# Surrogate-model predictions for possibly hypothetical materials (not first-principles results)

monoclinic Na4InGa3Bi6 (space group C2/m, monoclinic) | ML-r²SCAN | ΔH_f -0.21 eV per atom
Sr3SnOSe4 (space group Pca21), F on O's site | ML-r2SCAN with HSE06 band edges (remark: further charges may be stable) | (+1/0) thermodynamic transition level above the valence band edge 1.92 eV
tetragonal NaScBi (space group I4/mmm, tetragonal) | ML-r2SCAN+rVV10 | ΔH_f -0.60 eV per atom
Pa-3 MgTe2(110) on P3121 GaPO4(0001), fit 2 | ML-r2SCAN+rVV10 with HSE06 band edges | E_v(MgTe2) - E_v(GaPO4) 3.71 eV